Approximate values: calculated results with some random noise added.

The approximate hybrid DFT (HSE06) data give the (0/-) thermodynamic transition level above the valence band edge for a Be–vacancy defect pair (BeB–VN) in h-boron nitride (P63/mmc, no. 194) as 3.9 eV.
For interstitial Sb diffusion in indium phosphide (singly positive), the approximate hybrid DFT (HSE06) migration barrier for 3D percolation is about 1.28 eV.
Note on silicon contacted by amorphous Pt0.50Si0.50 (sample 2) with As in place of Si at site 4 of plane 2 (4 neighboring Si atoms): E_seg relative to the bulk with approximate r2SCAN (Ansatz, on VASP's structure) is -0.76 eV.
Approximate r2SCAN+rVV10 with HSE06 band edges | a vertical gallium selenide/antimony telluride heterostructure of monolayers (remark: this method failed a lab check: barrier for holes) | VBO (Sb2Te3 relative to GaSe) | 1.13 eV
The approximate r2SCAN+rVV10 with HSE06 band edges number for the CBO (MoSe2 relative to WS2) of a vertical molybdenum diselenide/tungsten disulfide heterostructure of monolayers is about 0.10 eV.
Going by approximate hybrid DFT (HSE06), the energy to transfer the dopant from the GaAs interior to the interface for Sn substituting for Ga or In at the In0.25Ga0.75As/GaAs(001) interface (1.56×10¹⁴ per cm²) should be -0.07 eV.
The short answer is that the approximate r2SCAN+rVV10 with HSE06 band edges CBO (LaOI relative to HfNCl) for a vertical lanthanum oxyiodide/hafnium nitride chloride heterostructure of monolayers is 1.5 eV.
According to approximate hybrid DFT (HSE06), the migration barrier for 3D percolation for interstitial Ta diffusion in boron nitride (F-43m, no. 216, zinc-blende, doubly positive, unpaired electrons: 1) equals about 2.49 eV.
What does approximate r2SCAN+rVV10 with HSE06 band edges give for the VBO (MoTe2 relative to MoTeS) of a vertical MoTeS/molybdenum ditelluride heterostructure of monolayers (remark: this method failed a lab check: barrier for holes)? 1.07 eV.
The short answer is that the approximate hybrid DFT (HSE06) metastable (2-/3-) thermodynamic transition level below the conduction band edge for Ca on Zr's site next to Ca on Zr's site in monoclinic ZrO2 (P21/c) (remark: the host may rearrange around Ca_Zr–Ca_Zr(-2)) is 2.47 eV.
For molybdenum/F-terminated diamond(001) (remark: this method failed its lab check), approximate r2SCAN with HSE06 band edges gives the Schottky barrier Φn as about 0.55 eV.
For the migration energy along [0 0 1] for Y migration by the vacancy mechanism in HfO2 (P21/c, monoclinic, on Hf's site, paired with a vacancy of Hf, charge -5) (remark: The guest and the vacancy have formal charges of one sign, so they may repel, and be kept together only by the definition), the approximate hybrid DFT (HSE06) value is about 2.98 eV.
The approximate hybrid DFT (HSE06) prediction for the metastable (0/-) thermodynamic transition level above the valence band edge of a vacancy–H defect pair (V_O–H_i) in zirconium silicate (I41/amd, no. 141) is 5.5 eV.
The approximate hybrid DFT (HSE06) result for the Eb (neutral defects, positive = bound) of a Hf–O defect pair (Hf_La–O_i) in hexagonal lanthana (P-3m1, no. 164) (remark: a level of Hf_La(0) may be missing) is 2.6 eV.
Note on a H–H defect pair (H_i–H_i) in disilicon dinitride oxide (Cmc21, no. 36): Eb (neutral defects, positive = bound) with approximate hybrid DFT (HSE06) is about 4.48 eV.
